| Crystal | Symmetry | System | Method | Remark | Result |
|---|---|---|---|---|---|
| Ta<sub>2</sub>V<sub>4</sub>O<sub>9</sub> | P-1, No. 2 | - | ML-r2SCAN+U | - | formation energy -2.68 eV per atom |
| Ba<sub>3</sub>Fe<sub>2</sub>O<sub>5</sub>Te | P4/mmm, No. 123 | - | ML-r²SCAN | without LO-TO splitting | highest zone-center phonon 653 cm⁻¹ |
| Be (0001) bonded to X1 oxyorthosilicate-type La<sub>2</sub>SiO<sub>5</sub> (−101) | - | - | ML-r2SCAN+rVV10 with HSE06 band edges | - | electron barrier 3.12 eV |
| TiN (100)/1L-TiS<sub>3</sub> junction | - | - | ML-r2SCAN+rVV10 with HSE06 band edges | this method failed a lab check | electron barrier 0.08 eV |
| Li<sub>2</sub>CaGeTe<sub>4</sub> | I-42m, No. 121 | - | ML-r²SCAN | - | electronic permittivity by r2SCAN 7.27 |
| amorphous B<sub>25.6</sub>Na<sub>8.8</sub>Si<sub>7.6</sub>O<sub>58</sub> | - | - | ML-r²SCAN | a learned potential made the glass | static dielectric constant 4.75 |
| R-3m NaTmS2(0001) on Pm-3m SrTiO3(100) | - | - | ML-r2SCAN+rVV10 | this method failed a lab check | work of separation 0.75 J/m² |
| DyAu3Al7 | R-3c | - | ML-r²SCAN | 4f levels left out | estimated band gap 0.00 eV |
| Sc<sub>5</sub>AuIn<sub>4</sub> | P4/mmm, No. 123 | - | ML-r²SCAN | - | formation energy -0.60 eV per atom |
| In5SnSb3Te | P1 | Zn on In's site | an ML model of the study of a defect (r2SCAN, against HSE06's band edges) | further charges may be stable | defect's formation energy in mid-gap, under the growth that favours it 0.40 eV |
| MnGaN2 | P-3m1 | - | ML-r²SCAN | - | formation energy -0.36 eV per atom |
| AuGaGe | F-43m | - | ML-r²SCAN | - | formation energy -0.01 eV per atom |
| CaAlO(BO<sub>3</sub>) | Ccc2, No. 37 | lithium substitutional on calcium (Li<sub>Ca</sub>) | ML-DD-RSH-CAM | further charges may be stable | transition level above valence band (0/-1) 3.48 eV |
| amorphous Mo44Ta47B9 | - | - | ML-r²SCAN | a learned potential made the glass | density 13.17 g/cm³ |
| Tl3Ta on amorphous Al2O3 | - | - | ML-r²SCAN | a learned potential made the glass; this method failed a lab check | effective work function 3.87 eV |
| Sc2Au2Tl | P4/mbm | - | ML-r2SCAN+rVV10 | - | estimated band gap 0.00 eV |